Rough figures, taken from calculations and perturbed at random

According to approximate DFT-HSE06, the (Sr_{Hf}–Ta_{Hf}) defect complex in baddeleyite-type HfO₂ has a trap level Et − Ev (−/2−) of 5.25 eV.